Surrogate-model predictions

According to surrogate r2SCAN+rVV10, cubic TiIr3(110) on tetragonal CuAlS2(101) (remark: this method failed a lab check: work of separation) has a work of separation of 2.17 J/m².
At the surrogate r2SCAN+rVV10 level, P4/mbm Nb3B2(110) on Pmmn Ag3Sn(001) shows a work of separation of 3 J/m².
At the surrogate r2SCAN+rVV10 level, hexagonal V2AlC(0001) on hexagonal NbSi2(10-11) shows a work of separation of 4.55 J/m².
According to surrogate r2SCAN+rVV10, pyrite-type PdAs2(100) on trigonal MgCl2(0001) (remark: this method failed a lab check: work of separation) has a work of separation of 0.22 J/m².
According to surrogate r2SCAN+rVV10, tetragonal PrOI(001) on trigonal La2O2S(0001) has a work of separation of 0.22 J/m².
According to surrogate r2SCAN+rVV10, AlB2-type ThNi2(0001) on α-Ti3AlC2(0001) has a work of separation of 4.75 J/m².
At the surrogate r2SCAN+rVV10 level, Al(111) in contact with ZrSiO4(101) (zircon type) (remark: this method failed a lab check: a work of adhesion's change between two substrates) shows a work of separation of 1.15 J/m².
According to surrogate r2SCAN+rVV10, hexagonal Na3Sb(0001) on tetragonal CdAs2(100) has a work of separation of 1.04 J/m².